# Predictions of a model fitted to DFT for materials that may not exist (not calculations)

ML-r2SCAN+rVV10 with HSE06 band edges run on face-centered cubic Rh (110)/chalcopyrite AgInTe2 (110) interface (remark: this method failed a lab check) finished: hole Schottky barrier = 0.66 eV
ML-r2SCAN + SOC run on Cs4La3Hg4BiTe12 (space group P21) finished: hole-band spin splitting = 16.87 meV